ML-hybrid DFT (HSE06) gives C14H12Cl3B5Os (P422) an estimated least direct gap of 3.24 eV.
ML-hybrid DFT (HSE06) gives Mn3NiO5 (C2/m) an estimated least direct gap of 1.87 eV.
ML-r²SCAN+rVV10 predicts that double perovskite BiBr6Cs2K has an estimated least direct gap of 3.82 eV.
ML-DFT (r2SCAN) gives YMgLaTe4 (P1) an estimated least direct gap of 1.26 eV.
ML-hybrid DFT (HSE06) gives AsGeO6Tl (P312) an estimated least direct gap of 2.58 eV.
ML-hybrid DFT (HSE06) gives BiSc3Se6 (R3m) an estimated least direct gap of 2.06 eV.
ML-hybrid DFT (HSE06) predicts that AlBaGeLaO6 (R3) has an estimated least direct gap of 5.08 eV.
ML-DFT (r2SCAN) predicts that RuSeTe (P21/c) has an estimated least direct gap of 1.00 eV.
ML-hybrid DFT (HSE06) gives I9IrNa3Rh (P-6m2) an estimated least direct gap of 2.08 eV.
ML-DFT (r2SCAN) gives Al2Li5Mg4S12V (P-4) an estimated least direct gap of 1.32 eV.
ML-HSEsol gives C4InNSi4 (R3m) an estimated least direct gap of 3.63 eV.
ML-hybrid DFT (HSE06) gives CaGa2MgO10P2Rb2 (P21) an estimated least direct gap of 5.36 eV.
ML-r²SCAN+rVV10 gives Pb4Sb6S13 (C2/m) an estimated least direct gap of 1.19 eV.
ML-DFT (r2SCAN) predicts that P3Sr3Y (Pmn21) has an estimated least direct gap of 1.47 eV.
ML-hybrid DFT (HSE06) predicts that BeCdTe2 (Pmn21) has an estimated least direct gap of 2.33 eV.
ML-DFT (r2SCAN) gives Sr2Ga2Te5 (Pna21) an estimated least direct gap of 1.44 eV.
ML-r²SCAN+U gives double perovskite La2LiO6Ru an estimated least direct gap of 1.50 eV.
ML-hybrid DFT (HSE06) gives B3H10N10O (P-1) an estimated least direct gap of 5.20 eV.
ML-LAK gives P2SiZn (I-42d) an estimated least direct gap of 1.88 eV.
ML-hybrid DFT (HSE06) predicts that CdAlPS (P4/mmm) has an estimated least direct gap of 2.21 eV.
ML-DFT (r2SCAN) predicts that Na2O2PRbS2 (C2) has an estimated least direct gap of 3.99 eV.
ML-hybrid DFT (HSE06) gives InGaF6 (C222) an estimated least direct gap of 6.67 eV.
ML-hybrid DFT (HSE06) gives Gd3MoO7 (Pnma) an estimated least direct gap of 1.78 eV.
ML-DFT (r2SCAN) gives KTlMg2F6 (P4/mmm) an estimated least direct gap of 5.28 eV.